Estimated by a model fitted to DFT

compound; functional; remark; interfacial work of separation [J m-2]
Nb₃Ge(111) on top of Ti₅Se₄(100); estimated r2SCAN+rVV10; -; 1.6
ZrH₂(101) on top of Nd₂O₃(011̄1); estimated r2SCAN+rVV10; this method failed a lab check: work of separation; 1.2
ZrRu(111) on top of AlAs(111)A; estimated r2SCAN+rVV10; this method failed a lab check: work of separation; 3.5
W(110) coating on Mo-terminated MoB₂(0001); estimated r2SCAN+rVV10; this method has passed no lab check, and failed one on pairs that react; 6.3
ThRh₃(100) on top of Rb₂Se₃(010); estimated r2SCAN+rVV10; this method failed a lab check: work of separation; 2.1
Ni₂Si(001) on top of trigonal GeO₂(101̄0); estimated r2SCAN+rVV10; this method failed a lab check: work of separation; 2.9
Nb₃Au(110) on top of SrAl₄O₇(001); estimated r2SCAN+rVV10; this method failed a lab check: work of separation; 2.3
Pd(111) on top of MnTe(101̄2); estimated r2SCAN+rVV10; this method failed a lab check: work of separation; 2.2